Q: What does ML-r2SCAN give for Ba1 Cr2 O8 Pd1 (P-3) (remark: without LO-TO splitting)?
A: The highest Γ-point phonon frequency is 957 cm-1.

Q: What does ML-r2SCAN give for Bi3 Cu1 Sn2 (P3m1) (remark: without LO-TO splitting)?
A: The highest Γ-point phonon frequency is 163 cm-1.

Q: What does ML-r2SCAN give for Ca2 Mo1 O5 (C2) (remark: without LO-TO splitting)?
A: The highest Γ-point phonon frequency is 854 cm-1.

Task: estimate the ML-r2SCAN+rVV10 result for Sn2O3 (Pca21) (remark: without LO-TO splitting).
Answer: highest Γ-point phonon frequency 669 cm-1

Task: estimate the ML-r2SCAN result for P1 Sb2 Sc10 Se6 Sn1 (P-42m) (remark: without LO-TO splitting).
Answer: highest Γ-point phonon frequency 292 cm-1

Task: estimate the ML-r2SCAN+U result for BaFe2(As2O7)2 (P-1) (remark: without LO-TO splitting).
Answer: highest Γ-point phonon frequency 958 cm-1

Q: What does ML-r2SCAN+rVV10 give for Ba1 Mn1 Se3 Sr1 (Cmcm) (remark: without LO-TO splitting)?
A: The highest Γ-point phonon frequency is 236 cm-1.

Task: estimate the ML-r2SCAN result for Am2 Ho1 N1 O12 Ru1 Si1 (C2) (remark: without LO-TO splitting).
Answer: highest Γ-point phonon frequency 1089 cm-1